Surrogate-model predictions

diamond cubic Si (Fd-3m), interstitial C with Pd substituting for Si as its nearest neighbour by ML-estimated HSE06 -> binding energy at E_F = the valence band's top 1.04 eV
baddeleyite (ZrO2), substitutional Na on the Zr site in the first coordination shell of the C-on-O substitution by ML-predicted HSE06 -> binding energy with pair and constituents neutral 8.28 eV
monoclinic HfO2, B on Hf's site next to interstitial H by ML-HSE06 -> binding energy associated with B_Hf(-1) + H_i(+1) → B_Hf–H_i(0) 1.39 eV
wurtzite ZnO (P63mc), In on Zn's site next to interstitial Cr by surrogate HSE06 -> complex binding energy for total charge +4 -1.59 eV
alpha-quartz GeO2 (P3121), first-neighbour pair formed by substitutional Ba on the Ge site and substitutional Sc on the Ge site by surrogate HSE06 -> binding energy for E_F pinned at mid-gap 0.65 eV
Hf0.5Zr0.5O2 in hafnia's polar orthorhombic form, with Hf and Zr in alternate (001) planes, Mn occupying one Zr site and substitutional Al on the Hf site on neighbouring sites by ML-predicted HSE06 -> binding energy (positive if they attract) (between neutral defects) 0.61 eV
CaF2 (Fm-3m), substitutional K on the Ca site immediately neighbouring Re occupying one Ca site by ML-HSE06 -> pair binding energy (K_Ca(-1) + Re_Ca(-2) → K_Ca–Re_Ca(-3)) -0.47 eV
zinc-blende InP, Ge_In-F_i complex by ML-estimated HSE06 -> pair binding energy at total charge 0 0.45 eV
4H-SiC, Pd substituting for Si as a nearest neighbour of Ge occupying one Si site by surrogate HSE06 -> Fermi-level-dependent binding energy at the conduction band's bottom -0.11 eV
sapphire (Al2O3), Sr-on-Al substitution adjacent to Cl at a site normally held by O by ML-estimated HSE06 -> binding energy of the +1 complex 0.92 eV
α-quartz SiO2, extra K atom between lattice sites with interstitial K as its nearest neighbour by ML-estimated HSE06 -> binding energy (positive if they attract) (K_i(-1) + K_i(+1) → K_i–K_i(0)) 2.11 eV
wurtzite GaN (P63mc), W on Ga's site next to interstitial Be by surrogate HSE06 -> binding energy of the +3 complex -0.73 eV
2H-AlN, tantalum on the aluminum site paired with a N_i interstitial by ML-predicted HSE06 -> pair binding energy at total charge +3 -1.34 eV
diamond-cubic Ge (Fd3̄m, No. 227), complex of a vanadium interstitial defect and a C interstitial defect by ML-estimated hybrid DFT (HSE06) -> binding energy Eb ((Cᵢ-vanadiumᵢ)⁻ from Cᵢ⁻ + vanadiumᵢ⁰, energy cost of separating the pair) 1.83 eV
β-Ga2O3 (C2/m), Hf on Ga's site next to interstitial K by ML-estimated HSE06 -> reaction energy gain for Hf_Ga(+1) + K_i(+1) → Hf_Ga–K_i(+2) -0.34 eV
zinc-blende GaAs, Sn on Ga's site next to interstitial Be by estimated HSE06 -> binding energy in the neutral charge state 0.22 eV